Neural-network predictions for possibly hypothetical materials:

crystal, space group, theory, universal anisotropy index
Nb-Pd compound NbPd3, Pm-3m, ML-r²SCAN, 0.7
technetium iron silicide Tc2Fe21Si6, Fm-3m, ML-r²SCAN, 3
Sc-Hf-In compound ScHf2In3, P4/mmm, ML-r²SCAN, 0.5
Ta-Nb compound TaNb2, I4/mmm, ML-r²SCAN, 0.5